Properties predicted by machine learning for materials that may not exist (not calculations):

| Formula | Symmetry | Case | Method | Remark | Result |
|---|---|---|---|---|---|
| Ag8Ru8O27 (silver ruthenium oxide) | P1, no. 1 | - | ML-r2SCAN | - | shear modulus G 64 GPa |
| Ca2Al2As3 (calcium aluminum arsenide) | C2/m, no. 12 | - | ML-HSE06 | - | predicted E_gap 0.79 eV |
| intermetallic LiHgPb2 (001) | Pmma, no. 51 | - | ML-PBEsol | - | vacuum work function 3.77 eV |
| Ba3Si4As6 (001) | P21/m, no. 11 | from the bulk band edges | ML-r2SCAN | - | ionisation energy 4.25 eV |
| V | Im-3m | dilute Ir solute | ML-r2SCAN | - | dissolution energy from the elemental solute -2.18 eV |
| Fd-3m Si(110) on I-42d CuInTe2(110), fit 2 | - | - | ML-r2SCAN+rVV10 with HSE06 band edges | - | valence band lineup (Si measured from CuInTe2) 0.05 eV |
| ScAu3Al | C2/m | neutral Al vacancy, Al-rich | ML-r2SCAN | - | formation energy 1.34 eV |
| monolayer ZrSe2 on Ni(100) | - | - | ML-r2SCAN+rVV10 with HSE06 band edges | this method failed a lab check | φ_Bn 0.32 eV |